SrCa$_2$UN$_4$ (space group C2/m) / ML-r²SCAN / hole mass 1.8 m_e
Cs$_2$Sn$_2$O$_3$ (space group R$\bar{3}$m) / ML-r²SCAN / hole mass 0.3 m_e
HgIn$_2$S$_2$Se$_2$ (space group P1) / ML-r2SCAN+rVV10 / hole mass 0.7 m_e
AgSe$_2$O$_7$·2H$_2$O (space group P2$_1$/c) / ML-r2SCAN+rVV10 / hole mass 11 m_e
CsAcTa$_2$O$_7$ (space group P4/mmm) / ML-r²SCAN / hole mass 2.9 m_e
KBe2F5 (space group C2) / ML-r²SCAN / hole mass 14 m_e
Ba16MnHf7O32 (space group P4/mmm) / ML-r²SCAN / hole mass 4 m_e
Ti$_2$V$_4$CdO$_{12}$ (space group P4/n) / ML-r2SCAN+U / hole mass 10 m_e
NaYbCl$_4$ (space group P2/c) / ML-r2SCAN+rVV10 / hole mass 5 m_e
Li$_2$BiYTe$_4$ (space group P2/m) / ML-r2SCAN+rVV10 / hole mass 0.5 m_e
Li$_8$AsCl$_5$ (space group C2/m) / ML-r2SCAN+rVV10 / hole mass 1.3 m_e
HfH$_8$C$_{14}$N$_6$O$_4$ (space group P2$_1$2$_1$2) / ML-r2SCAN+rVV10 / hole mass 5 m_e
Ra$_2$SrAmO$_6$ (space group I4/mmm) / ML-r²SCAN / hole mass 5 m_e
Rb$_2$HgCuF$_6$ (space group C222$_1$) / ML-r²SCAN / hole mass 3.0 m_e
Ta$_2$NbO$_7$F (space group Cm) / ML-r²SCAN / hole mass 2.8 m_e
Ba$_2$HfSiO$_6$ (space group Fm$\bar{3}$m) / ML-r2SCAN, averaged at 300 K, over all directions / mean hole mass 1.8 mₑ